Estimates for ideal, clean interfaces

[ML-estimated r2SCAN+rVV10] monoclinic MoO2(10-1) with a Li(111) overlayer: work of separation = 2.66 J/m²
[ML-estimated r2SCAN+rVV10] P-3m1 SiTe2(0001) on Pmmn Cu3Sn(100): work of separation = 0.71 J/m²
[ML-estimated r2SCAN+rVV10] Cr3C2(001) with a Fe3Al(110) overlayer: work of separation = 4.89 J/m²
[ML-estimated r2SCAN+rVV10] Sc2S3(001) with a Sc3InN(110) overlayer (remark: this method failed a lab check: work of separation): work of separation = 1.6 J/m²
[ML-estimated r2SCAN+rVV10] MoSi2(001) with a cubic TaN(100) overlayer: work of separation = 3.39 J/m²
[ML-estimated r2SCAN+rVV10] Cmcm HfGe2(010) on P-3m1 CaO2H2(0001) (remark: this method failed a lab check: work of separation): work of separation = 0.45 J/m²
[ML-estimated r2SCAN+rVV10] cubic C(110) with a BiPO4(0001) overlayer: work of separation = 1.25 J/m²
[ML-estimated r2SCAN+rVV10] CuZn(110) in contact with Ti-ended Ti2SnC(0001) (remark: this method has passed no lab check, and failed one on pairs that react): work of separation = 3.8 J/m²